Machine-learning estimates, not calculations

beta-Si3N4 in P63/m, empty N lattice site adjacent to the V_N defect
functional: ML-estimated HSE06
charge-conserving binding energy for v_N(+1) + v_N(+3) → v_N–v_N(+4): -0.97 eV

crystalline InGaZnO4, with Ga and Zn ordered in rows, Ag on the Zn site paired with a S atom occupying an O site
functional: ML-HSE06
energy released by the reaction Ag_Zn(+1) + S_O(+2) → Ag_Zn–S_O(+3): 2.07 eV

diamond cubic Si in Fd-3m, Cu_i-K_i pair
functional: ML-HSE06
binding energy (attraction positive) for Cu_i(0) + K_i(+1) → Cu_i–K_i(+1): 0.19 eV

monoclinic HfO2, nearest-neighbour configuration of a single Ti atom replacing Hf and H at an interstitial site
functional: surrogate HSE06
binding energy when E_F lies at the host's own trapped hole's level: 0 eV